Estimates, from a fitted model

For each compound: ML-estimated Debye temperature [kelvin]; ML-estimated formation enthalpy [eV/at.]; ML-estimated highest Γ-point phonon frequency [cm⁻¹]; ML-estimated indentation hardness [GPa]
NdPbRh 204, -0.73, 176, 3.28
CaIr2Si2 344, -0.92, 438, 9.2
Ti₀.₈₀₉₄Sn₀.₀₄₂₆Nb₀.₂₃₈Al₀.₉₁ (space group No. 123) 497, -0.43, 367, 4.62
Al₀.₇₅Ga₀.₂₅ 361, -0.04, 314, 2.05
TmRu₂ 251, -0.34, 280, 5.5
Ca5(Sc7O13)2 650, -3.79, 712, 9.4
Ga₂₀SbW₄ 258, -0.07, 277, 4.55
YAgO3 412, -2.06, 640, 7.0